Rough figures, taken from calculations and perturbed at random

{"compound": "bixbyite In2O3", "system": "Mg substituting for In next to Si substituting for In", "method": "approximate HSE06", "remark": "the host may rearrange around Mg_In–Si_In(+2)", "transition level for +2/+1 relative to the VBM [eV]": 0.49}
{"compound": "diamond cubic Si", "system": "S substituting for Si with interstitial N as its nearest neighbour", "method": "approximate HSE06", "+1/0 thermodynamic level (from VBM) [eV]": 1.24}
{"compound": "wurtzite GaN", "system": "P on N's site next to a vacancy of Ga", "method": "approximate HSE06", "remark": "P_N–v_Ga can rearrange into a lower defect", "location of ε(-2/-3) above the valence band edge [eV]": 3.24}
{"compound": "diamond", "system": "nearest-neighbour configuration of a single C vacancy and a single P atom replacing C", "method": "approximate HSE06", "thermodynamic charge transition level (0/-1) from the valence band [eV]": 0.59}
{"compound": "alpha-quartz SiO2", "space_group": "P3221", "system": "first-neighbour pair formed by N substituting for O and a single B atom replacing Si", "method": "approximate HSE06", "remark": "B_Si–N_O(+2) has rearranged away from the named sites; the host may rearrange around B_Si–N_O(+2)", "+2/+1 ionization level above the VBM [eV]": -0.21}
{"compound": "bixbyite Sc2O3", "system": "Mg-on-Sc substitution paired with the Si-on-Sc substitution at nearest-neighbour distance", "method": "approximate HSE06", "transition level for 0/-2 relative to the VBM [eV]": 5.36}
{"compound": "zinc-blende BAs", "system": "V_As-V_B complex", "method": "approximate HSE06", "remark": "v_As–v_B can rearrange into a lower defect", "ε(+1/0) referenced to the valence band edge [eV]": -0.14}
{"compound": "monoclinic HfO2", "system": "La on Hf's site next to a vacancy of O", "method": "approximate HSE06", "ε(-1/-2) above the valence band maximum [eV]": 5.05}